Estimates, from a fitted model

For each compound: ML-estimated coefficient of linear thermal expansion [10⁻⁶/K]; ML-estimated formation enthalpy [eV/atom]; ML-estimated Debye θ [K]; ML-estimated bulk modulus K [GPa]; ML-estimated thermal conductivity κ [W/m·K]
tetragonal Tl₃Se₄Cl [P-42₁c], 22.9 -0.37 130 22.5 0.376
BaSc₀.₀₁Zr₀.₉₉N₂, 9.8 -1.50 323 97 4.01
CaW₀.₃Mo₀.₇O₄, 14.2 -2.70 374 82 3.04
Na₀.₉₉Fe₀.₆₂Ni₀.₃₈O₂, 11.2 -1.72 507 122 5.3
Mo₀.₃V₀.₇, 7.7 -0.09 379 206 41.8
K₄ScGa₃O₈, 13.4 -2.40 405 75 2.53
Cs₂Sn₃, 29.4 -0.32 126 14.5 0.74
tetragonal YbBa₄Si₈ [I4/mmm], 13.3 -0.53 271 42.9 2.17
SrTiMoO₆, 10.0 -2.80 410 85 2.68
KFeSi₃P₇O₂₅, 10.8 -2.59 554 57 3.06
Nb₀.₆Fe₀.₄, 8.9 -0.08 396 208 10.1
Nb₀.₂₉Cr₂.₇₁, 7.4 0.04 557 200 33.3
Na₀.₂₄Li₁.₇₆Tb₁.₈₆Sb₃O₁₀, 11.6 -2.41 434 116 2.12
CrCsGe₂O₆, 8.4 -2.10 398 85 2.66
hexagonal SiMo₂C [P6₃/mmc], 7.2 -0.25 498 245 29.3
RbFe₃Se₈O₂₁, 16.1 -1.16 284 37.2 2.24
Ti₃GeO₈, 8.0 -2.93 668 207 4.51
KCr(SiO₃)₂, 9.5 -2.83 608 105 4.14
YBe₁₃, 8.9 -0.18 1009 115 59
SrCr₂S₂O₁₁, 12.2 -2.09 453 65 2.81
LiFeGe₃O₈, 7.8 -1.95 504 112 4.09
rhombohedral Ag₀.₉₈Al₀.₄₄Co₀.₅₆O₂ [R-3m], 7.1 -1.51 397 163 6.4
K₂Zn₂TcBr₁₀, 28.7 -1.20 134 13.7 0.65
Ca₀.₉₆Sr₀.₀₄B₁.₉₂, 9.2 -0.36 719 112 28.2
Si2BPt6, 9.9 -0.53 250 231 26.8
PdMoO₃, 7.3 -1.42 430 193 13.7
FeRuVGe, 10.2 -0.34 424 218 13.5
MnTa₃C₂, 7.0 -0.54 418 251 22.2
Mg₁.₉₇Cd₀.₀₃PO₅H, 9.2 -2.69 628 89 4.03
monoclinic FeSeO₃ [P2₁/c], 13.4 -1.21 357 64 3.15
Na2Be2Si6O15, 10.3 -3.05 603 71 2.48
TbB₁₃, 5.5 -0.27 1019 222 78